ML estimates for known or invented materials:

[ML-HSE06] Zn2GeP2Se (space group I-4m2): electronic permittivity = 8.4
[ML-r2SCAN with HSE06 band edges] monoclinic CaO4Zn3 (space group Cm, #8), iron substituting for zinc (Fe_Zn) (remark: further charges may be stable): transition level above valence band (0/-1) = 3.58 eV
[ML-r2SCAN+rVV10] FrAlPo2 (space group C2/c): mean electron mass = 0.238 m_e
[ML-r2SCAN] hexagonal HgInLu (space group P6_3mc, #186), neutral lutetium vacancy (V_Lu), at the Lu-rich extreme: defect formation energy = 1.85 eV
[ML-r2SCAN] trigonal LiMgNaS2 (space group P3m1, #156): hole mass = 1.71 m_e
[ML-HSE06 with spin–orbit coupling] Hg0.125Cd0.6875Mg0.1875Te/CdTe heterojunction, strained to CdTe (110) (remark: this method failed a lab check): electron barrier from the first layer into the second = 0.02 eV
[ML-r2SCAN+rVV10] orthorhombic Ge3Se (space group Pmm2, #25), (001) surface plane: work function = 4.62 eV
[ML-r2SCAN] hexagonal AlC2MgMn4 (space group P-6m2, #187): energy of formation = -0.09 eV/atom
[ML-r2SCAN] cubic Co6Ga12In18Ni7 (space group P-43m, #215), (221) surface plane: work function = 4.27 eV
[ML-r2SCAN] SrHg3Ru4O12 (space group C2/m), (110) surface: surface energy = 0.90 J/m2
[ML-PBEsol] trigonal Be3InMgNi4Sc (space group P-3, #147): phonon-limited resistivity at 300 K = 18.3 μΩ cm
[ML-r2SCAN] amorphous Zn22Ag18Se60 (remark: a learned potential made the glass): static dielectric constant = 17.3
[ML-r2SCAN+U] monoclinic Cs4O3Zn (space group P2_1/c, #14): bulk modulus = 25.2 GPa
[an ML model of a learned potential] amorphous AsSbSeS (atomic ratio As:Sb:Se:S = 7:23:57:13): density = 4.66 g/cm³
[ML-r2SCAN] orthorhombic InNSc4Sn (space group Cmcm, #63), (041) surface plane: surface energy = 1.32 J/m2
[ML-r2SCAN] Sr2PtAuIn4 (space group Amm2), (001) surface: adsorption energy of H by r2SCAN = -0.20 eV